Estimated by a model fitted to DFT

Cu3TaSe4(110) [P-43m] on top of SrTa2O6(001) [Pnma] | ML-r²SCAN+rVV10 | ideal work of separation: 0.57 J/m²
KBr(100) [Fm-3m] on top of Ba2HfS4(001) [I4/mmm] | ML-r²SCAN+rVV10 | ideal work of separation: 0.29 J/m²
Ce(001) on V-ended V3Si(111) (A15 structure) | ML-r²SCAN+rVV10 (remark: this method has passed no lab check, and failed one on pairs that react) | ideal work of separation: 3.21 J/m²
P63/mmc Ta2GaC(0001) on Pm-3m ScF3(110) | ML-r²SCAN+rVV10 (remark: this method failed a lab check: work of separation) | ideal work of separation: 1 J/m²